Calculated results with some random noise added

Q: What does approximate HSE06 give for the Sr-Ca pair (Sr_Hf–Ca_Hf) in monoclinic hafnium oxide (remark: the host may rearrange around Ca_Hf–Sr_Hf(-1); the host may rearrange around Ca_Hf–Sr_Hf(-2))?
A: The transition level ε(2-/-) measured from the VBM is 1.24 eV.